A machine-learned model estimated all of the following values to approximate the stated functional; they are not calculations or measurements. Some random noise has been added.

Here the work of adhesion (energy per area to part the interface into relaxed surfaces, leaving the impurity where the energy is lower) for Bi (0001)/NiSi (011) with O at a coverage of 2.43 ML between film and substrate (remark: this method has passed no lab check, and failed one on pairs that react) is given by estimated r2SCAN+rVV10 as about 0.2 J/m^2.
The estimated HSE value of the E_bind (energy cost of separating the pair) for neutral defects for Bi on Si's site next to interstitial Hf in diamond cubic Si (Fd-3m) is about 0.3 eV.
In this work, the binding energy E_b for neutral defects (energy released on pairing) for Bi on Mg's site next to Re on Mg's site in MgO (Fm-3m) at the estimated HSE level is about 2.1 eV.
Entry for interstitial S at the plane of contact between a-Al0.9Mg0.1O1.45 and SiGe (100) (remark: an idealized interface; a learned potential made the glass): estimated r²SCAN interface segregation energy (referenced to the dopant inside the semiconductor, negative if the best interface site attracts it) = -1.9 eV.
The estimated r²SCAN prediction for the relaxed separation work (lower of the values for leaving the impurity on the film or on the substrate) of Ag (001) on TiN (110) with 4.0 atoms of Mg per square nanometre where the two meet (remark: not checked against measurements) is about 1.8 J/m^2.
For the impurity-modified work of separation for TaN-terminated ε-TaN-structured TaN (11-21) covered first with F at a coverage of 1.20 ML and then with Tl (0001) (remark: not checked against measurements), the estimated r²SCAN value is 0.5 J/m^2.
Evaluating the interfacial segregation energy for a single Pd interstitial placed at the TiSi-on-Ge (111) interface (remark: an idealized interface) with estimated r²SCAN gives about -1.5 eV.
The entry for Cu at an interstitial site held at a vacancy with two As on neighbouring lattice sites in silicon (Si) records the estimated HSE interstitial trapping energy (energy before capture minus energy after, neutral charge states throughout) as 3.3 eV.
For the binding energy (positive if they attract) (between neutral defects) of Ru substituting for Si next to Sr substituting for Si (Ru_Si–Sr_Si) in zincblende SiGe (F-43m, an ordered alloy), estimated HSE yields 1.07 eV.
